Crystal, Method, Remark, Material density [g/cc]
glassy Zr0.66Ta0.19Ti0.15O2.095, ML-r²SCAN+rVV10, a learned potential made the glass, 5.88
glassy Ta0.63Bi0.37O2.13, ML-r²SCAN+rVV10, a learned potential made the glass, 8.17
melt-quenched amorphous Mo0.69Ni0.16W0.08Si0.07, ML-r²SCAN, a learned potential made the glass, 10.31
amorphous Fe45Ni38Si17, ML-r²SCAN, a learned potential made the glass, 7.57
amorphous Mo68Y32 oxynitride with 18% N, ML-r²SCAN+rVV10, a learned potential made the glass, 5.44
glassy Al0.2Ag0.05Te0.67Se0.08, ML-r²SCAN+rVV10, a learned potential made the glass, 5.31
amorphous Ni31B28Si26Al15 oxide, ML-r²SCAN+rVV10, a learned potential made the glass, 2.91
amorphous W11As5Se84, ML-r²SCAN+rVV10, a learned potential made the glass, 4.65
glassy In0.8Mg0.11Sn0.09O1.49, ML-r²SCAN+rVV10, a learned potential made the glass, 6.58
amorphous Al83P17, ML-r²SCAN, a learned potential made the glass, 3.27
amorphous Ta16.4Hf9.4Zr3Nb1.5O69.7, ML-r²SCAN+rVV10, a learned potential made the glass, 7.80
"glassy BAlHfOxNy (B:Al:Hf = 86:11:3, O:N = 95:5)", ML-r²SCAN+rVV10, a learned potential made the glass, 2.21
glassy Zr0.37La0.29Ta0.26Hf0.08O1.985, ML-r²SCAN+rVV10, a learned potential made the glass, 6.77
amorphous Ni90Si10 oxide, ML-r²SCAN+rVV10, a learned potential made the glass, 5.25
amorphous Ti86Sn14 oxide, ML-r²SCAN+rVV10, a learned potential made the glass, 4.34
glassy Y0.6Ti0.4O1.7, ML-r²SCAN+rVV10, a learned potential made the glass, 4.75
melt-quenched amorphous Mo0.75Nb0.2Co0.05, ML-r²SCAN, a learned potential made the glass, 9.54
glassy ScOxNy (O:N = 52:48), ML-r²SCAN+rVV10, a learned potential made the glass, 3.80
glassy La0.36Ta0.35Ti0.18Al0.11O1.94, ML-r²SCAN+rVV10, a learned potential made the glass, 6.37
amorphous Cu78Hf22, ML-r²SCAN, a learned potential made the glass, 10.71
glassy Si0.07Sb0.64Te0.29, ML-r²SCAN+rVV10, a learned potential made the glass, 5.79
"glassy HfLaOxNy (Hf:La = 80:20, O:N = 75:25)", ML-r²SCAN+rVV10, a learned potential made the glass, 8.96
amorphous Fe65B31Sc4, ML-r²SCAN, a learned potential made the glass, 6.80
glassy Ca0.85Ta0.15O1.225, ML-r²SCAN+rVV10, a learned potential made the glass, 3.92
"glassy SiLaAlOxNy (Si:La:Al = 39:34:27, O:N = 50:50)", ML-r²SCAN+rVV10, a learned potential made the glass, 4.45
glassy La0.65Hf0.27Ca0.08O1.595, ML-r²SCAN+rVV10, a learned potential made the glass, 6.83
amorphous Mg33As34Se33, ML-r²SCAN+rVV10, a learned potential made the glass, 4.13
glassy Si0.55Zr0.45O2, ML-r²SCAN+rVV10, a learned potential made the glass, 3.58
glassy W0.48N0.52, ML-r²SCAN, a learned potential made the glass, 13.48
glassy Bi–Se (25 at.% Bi and 75 at.% Se), ML-r²SCAN+rVV10, a learned potential made the glass, 5.50
glassy Sn0.1B0.16Se0.74, ML-r²SCAN+rVV10, a learned potential made the glass, 4.19
"glassy ScLaOxNy (Sc:La = 89:11, O:N = 49:51)", ML-r²SCAN+rVV10, a learned potential made the glass, 4.20